A fitted model's guesses for real and hypothetical materials (not simulated directly):

Crystal	Functional	Remark	Result
Ce(001)/TeO₂(101) (paratellurite type)	ML-r2SCAN+rVV10	this method failed a lab check	work of separation 4.5 J/m²
Al₀.₉₃₇₅In₀.₀₆₂₅N/Ga₀.₈₇₅Al₀.₁₂₅N interface (substrate: In₀.₂₅Al₀.₁₂₅Ga₀.₆₂₅N(0001))	ML-HSE06 + spin-orbit coupling	this method failed a lab check	electron barrier from the first layer into the second -0.8 eV